Formula  Symmetry  System  Functional  Result
HgIn4  P21/m  (001) surface  an ML model of the study of adsorption in HSE06+D4 (starting from r2SCAN's structures)  O adsorption energy (HSE06+D4) 1.31 eV
Ni2SiO4  Imma  (121) surface  ML-RPBE  RPBE ΔE$_{ads}$(*O) 1.69 eV
Fe$_{3}$Zn$_{3}$C(111) slab  Fd$\bar{3}$m  -  ML-r²SCAN  E$_{ad}$ of H using r²SCAN -0.89 eV
Y2Pd4Al5  Fmmm  (013) surface  ML-r²SCAN  ΔE$_{ads}$(OOH) at the r²SCAN level 1.55 eV
ZrRe$_{9}$Si$_{4}$Ag$_{3}$(210) slab  F$\bar{4}$3m  -  an ML model of the study of adsorption in HSE06 (starting from r2SCAN's structures)  adsorption energy E$_{ads}$ of H at the HSE06 level -0.92 eV
rubidium metatitanate(001) slab  P$\bar{1}$  -  an ML model of the study of adsorption in HSE06 (starting from r2SCAN's structures)  H$_{2}$O adsorption energy (HSE06) -0.66 eV
CuRhZn$_{2}$(010) slab  Cmcm  -  ML-RPBE  RPBE ΔE$_{ads}$(*S) -0.88 eV
La$_{16}$SiTe$_{3}$Pt$_{12}$(130) slab  Pmm2  -  ML-RPBE  adsorption energy of COOH calculated with the RPBE functional -1.58 eV
Pd$_{3}$CuZn$_{2}$(061) slab  Cmmm  -  an ML model of the study of adsorption in HSE06 (starting from r2SCAN's structures)  COOH adsorption energy (HSE06) -0.72 eV
Li2MoF6  C2/c  (021) surface  an ML model of the study of adsorption in HSE06+D4 (starting from r2SCAN+rVV10's structures)  H adsorption energy (HSE06+D4) -0.04 eV
Sr3Ga5Mo9Rh7  Pm-3n  (100) surface  ML-RPBE  RPBE ΔE$_{ads}$(*C) 1.94 eV
ThC  Fm-3m  (331) surface  ML-RPBE  RPBE ΔE$_{ads}$(*C) 1.75 eV
TaHf$_{4}$N$_{5}$(130) slab  Immm  -  ML-BEEF-vdW, on RPBE's structures  H adsorption energy (BEEF-vdW) -0.65 eV
Nd$_{4}$SnGdON(010) slab  Pmn2$_{1}$  -  ML-RPBE  RPBE ΔE$_{ads}$(*N) -1.28 eV
Sr$_{3}$Mg$_{3}$Te$_{2}$Se$_{2}$(11$\bar{2}$) slab  C2/m  -  ML-r²SCAN  E$_{ad}$ of N using r²SCAN -0.90 eV
RbNaAl2Si2  P4mm  (001) surface  ML-RPBE  RPBE ΔE$_{ads}$(*O) -0.21 eV
zirconium diphosphide(112) slab  Pnma  -  ML-RPBE  adsorption energy of OH calculated with the RPBE functional -0.90 eV
dinickel germanide(10$\bar{1}$2) slab  P6$_{3}$/mmc  -  ML-RPBE  RPBE ΔE$_{ads}$(*N) 0.49 eV
La2GaPt3  R-3m  (11-20) surface  ML-RPBE  adsorption energy of COOH calculated with the RPBE functional -1.32 eV
RuAgBe2  Pmma  (001) surface  ML-RPBE  RPBE ΔE$_{ads}$(*H) 0.04 eV
Co$_{2}$FeSn(111) slab  Fm$\bar{3}$m  -  ML-r²SCAN  E$_{ad}$ of F using r²SCAN -1.26 eV
ThSr$_{4}$Zn$_{3}$(110) slab  I4/mmm  -  an ML model of the study of adsorption in HSE06+D4 (starting from r2SCAN's structures)  HSE06-D4 adsorption energy of CO -1.97 eV
Zr$_{4}$TaC$_{5}$(001) slab  I4/mmm  -  ML-RPBE  RPBE ΔE$_{ads}$(*C) 2.33 eV
tricobalt nitride(110) slab  C222$_{1}$  -  an ML model of the study of adsorption in HSE06+D4 (starting from r2SCAN's structures)  H adsorption energy (HSE06+D4) -0.73 eV
Ca$_{2}$Rh$_{3}$P(10$\bar{1}$1) slab  R$\bar{3}$m  -  an ML model of the study of adsorption in HSE06 (starting from r2SCAN's structures)  adsorption energy E$_{ads}$ of S at the HSE06 level -2.52 eV
Hf$_{6}$Ga$_{3}$Ge$_{7}$Te$_{2}$(114) slab  I$\bar{4}$m2  -  an ML model of the study of adsorption in HSE06 (starting from r2SCAN's structures)  CO adsorption energy (HSE06) -1.36 eV
LaUSe$_{2}$(0001) slab  R$\bar{3}$m  -  an ML model of the study of adsorption in HSE06 (starting from r2SCAN's structures)  adsorption energy E$_{ads}$ of O at the HSE06 level -2.59 eV
InWO3  Pmc21  (110) surface  ML-RPBE  RPBE ΔE$_{ads}$(*N) 0.13 eV
KTa$_{4}$O$_{6}$(001) slab  P4/mmm  -  ML-RPBE  adsorption energy of CO calculated with the RPBE functional -0.72 eV
Fe3Co4Li  P4/mmm  (100) surface  ML-r²SCAN  E$_{ad}$ of H using r²SCAN -0.79 eV
CaPt$_{2}$Zn$_{3}$(0001) slab  P6/mmm  -  ML-RPBE  RPBE ΔE$_{ads}$(*O) -0.36 eV
OsIrCuAl$_{2}$(001) slab  I4mm  -  ML-RPBE  adsorption energy of CO calculated with the RPBE functional -1.21 eV